Estimates, from a fitted model

# ML-estimated elastic constant C11 [GPa]; ML-estimated volume per atom V₀ [Å³/atom]; ML-estimated hardness [GPa]
GaAsS4 [P3_121] is 39 24 2.3
La6TeN12 is 180 16.5 7.4
Lu0.95Ce0.05 [P63/mmc] is 80 30 1.0
MnCl4 is 27 25 1.2
K3LiCr2O8 (potassium lithium chromium oxide) is 52 15.7 1.9
YTiCo is 110 19.1 4.6
Sr(HO)2 is 90 12.0 2.5
Ta3Nb2 is 260 18.0 1.1